Estimated by a model fitted to DFT

- w-AlN, Mg on Al's site next to Mn on Al's site: estimated HSE06 (remark: shallow levels aren't counted) ε(+1/0) referenced to the valence band edge 1.14 eV
- 3C-SiC, Pd substituting for C in the first coordination shell of the Ag_C substitutional defect: ML-estimated HSE06 (remark: shallow levels aren't counted) E(+2/+1) − E_VBM 0.36 eV
- monoclinic ZrO2, Sr-on-Zr substitution and an interstitial O atom on neighbouring sites: ML-HSE06 (remark: shallow levels aren't counted) transition level above valence band (0/-2) 1.72 eV
- alpha-quartz SiO2 (space group P3221), Zn on Si's site next to interstitial Cu: ML-estimated HSE06 (remark: shallow levels aren't counted) transition level above valence band (+1/0) 2.25 eV
- InGaZnO4 (space group P2/m), Ag replacing a Ga atom paired with Zr at a Zn site, an ordered alloy: ML-estimated HSE06 (remark: shallow levels aren't counted) ε(+1/0) − E_V 0.88 eV
- α-Al2O3, N on O's site next to interstitial Na: ML-predicted HSE06 (remark: shallow levels aren't counted) 0/-2 level relative to the VBM 8.02 eV
- monoclinic HfO2, S at a site normally held by O paired with the Ni_i defect at nearest-neighbour distance: ML-HSE06 (remark: shallow levels aren't counted) +2/+1 ionization level above the VBM 2.42 eV
- wurtzite ZnO, Cd occupying one Zn site and one P atom in place of a host O atom side by side: surrogate HSE06 (remark: shallow levels aren't counted) ε(0/-1) − E_V 1.68 eV
- hafnon, HfSiO4, Cu_Si-Ta_Hf pair: ML-predicted HSE06 (remark: shallow levels aren't counted) -2/-3 level, VBM-referenced 6.05 eV
- zinc-blende GaAs, complex of a Fe_Ga substitution and a P_Ga substitution: ML-predicted HSE06 (remark: shallow levels aren't counted) ε(0/-1) referenced to the valence band edge 1.15 eV
- Ge-I, Bi on Ge's site next to Ca on Ge's site: estimated HSE06 (remark: shallow levels aren't counted) location of ε(+1/-1) above the valence band edge 0.13 eV
- zinc-blende ZnTe, 1NN complex of the Hf-on-Zn substitution with one Ta atom in place of a host Zn atom: ML-HSE06 (remark: shallow levels aren't counted) (+3/+2) level measured from the valence band maximum 1.06 eV
- Hf0.5Zr0.5O2 in hafnia's polar orthorhombic form, with Hf and Zr in alternate (001) planes, B on the Hf sublattice adjacent to a single F atom replacing O: surrogate HSE06 (remark: shallow levels aren't counted) transition level for -2/-4 relative to the VBM 5.41 eV
- beta-Ga2O3, Sn substituting for Ga paired with the Fe interstitial at nearest-neighbour distance: ML-predicted HSE06 (remark: shallow levels aren't counted) thermodynamic +3/+2 level above the valence band 1.69 eV
- zinc-blende AlAs, single Zr atom replacing Al next to Ag occupying one Al site: ML-estimated HSE06 (remark: shallow levels aren't counted) ε(+1/0) − E_V 0.25 eV
- hexagonal La2O3 (space group P-3m1), K_i interstitial beside Ga in place of one O atom: estimated HSE06 (remark: shallow levels aren't counted) ε(+6/+4) above the valence band maximum 1.99 eV
- cubic In2O3, Sb on In's site next to Sr on In's site: estimated HSE06 (remark: shallow levels aren't counted) transition level for +2/+1 relative to the VBM 0.09 eV
- tetragonal SrTiO3 (space group I4/mcm), nearest-neighbor pair of nitrogen on the oxygen site and iron on the titanium site: ML-predicted HSE06 (remark: shallow levels aren't counted) transition level above valence band (+7/+5) 0.57 eV
- wurtzite GaN, extra Ni atom between lattice sites directly beside a single Y atom replacing Ga: ML-estimated HSE06 (remark: shallow levels aren't counted) location of ε(+1/0) above the valence band edge 1.87 eV
- BN (space group F-43m), single Si atom replacing N and substitutional Na on the B site on neighbouring sites: ML-predicted HSE06 (remark: shallow levels aren't counted) transition level above valence band (-2/-3) 4.51 eV
- rhombohedral LaAlO3, Ba in place of one Al atom next to a Ca_Al substitution: ML-predicted HSE06 (remark: shallow levels aren't counted) thermodynamic +1/0 level above the valence band 0.57 eV
- cubic Sc2O3 (space group Ia-3), nearest-neighbor pair of a Sc_O substitution and B on the Sc site: ML-predicted HSE06 (remark: shallow levels aren't counted) -1/-3 thermodynamic level (from VBM) 5.37 eV
- c-Si, extra Cr atom between lattice sites adjacent to Bi occupying one Si site: ML-predicted HSE06 (remark: shallow levels aren't counted) transition level above valence band (+2/+1) 0.53 eV
- sinoite (Si2N2O), Si vacancy and one N atom in place of a host O atom on neighbouring sites: ML-HSE06 (remark: shallow levels aren't counted) ε(-3/-4) referenced to the valence band edge 5.14 eV